Machine-learning estimates, not calculations

cubic La(100)/hexagonal ZnS(10-10) junction | surrogate r2SCAN+rVV10 (remark: this method failed a lab check: work of separation) | work per unit area to separate the interface into two free surfaces 2.02 J/m²
Pbcn Mo2C(101) on R-3m Y2C(0001) | surrogate r2SCAN+rVV10 | work per unit area to separate the interface into two free surfaces 3.2 J/m²
cubic YMg(110)/cubic GaP(100) junction | surrogate r2SCAN+rVV10 (remark: this method failed a lab check: work of separation) | work per unit area to separate the interface into two free surfaces 2.7 J/m²
WC-type MoP(10-11)/rhombohedral HgIn(10-14) junction | surrogate r2SCAN+rVV10 | work per unit area to separate the interface into two free surfaces 2.18 J/m²
tetragonal FePd(001)/hexagonal NiSb(0001) junction | surrogate r2SCAN+rVV10 | work per unit area to separate the interface into two free surfaces 3.92 J/m²
I4/mmm WSi2(001) on P63/mmc NiSb(10-10) | surrogate r2SCAN+rVV10 | work per unit area to separate the interface into two free surfaces 1.63 J/m²
P-6m2 ZrTe(11-20) on F-43m GaP(111)B | surrogate r2SCAN+rVV10 (remark: this method failed a lab check: work of separation) | work per unit area to separate the interface into two free surfaces 1.8 J/m²
xenotime TbPO4(110)/cubic BaF2(111) junction | surrogate r2SCAN+rVV10 | work per unit area to separate the interface into two free surfaces 0.7 J/m²
hexagonal TaSi2(10-11)/rhombohedral RbLuS2(0001) junction | surrogate r2SCAN+rVV10 (remark: this method failed a lab check: work of separation) | work per unit area to separate the interface into two free surfaces 0.41 J/m²
bcc V(100)/hexagonal TaB2(0001) junction | surrogate r2SCAN+rVV10 | work per unit area to separate the interface into two free surfaces 6.05 J/m²
orthorhombic PtGe2(010)/α-Ti2Se(010) junction | surrogate r2SCAN+rVV10 | work per unit area to separate the interface into two free surfaces 2.26 J/m²
P63/mmc Ti3Al(10-10) on Fm-3m Cu(100) | surrogate r2SCAN+rVV10 | work per unit area to separate the interface into two free surfaces 3.5 J/m²